Neural-network predictions for real and hypothetical materials (not first-principles results).

We ran ML-DFT-r2SCAN on Ca3Cu2Sr4 [C2/m] and found that its plasma frequency is 2.51 eV.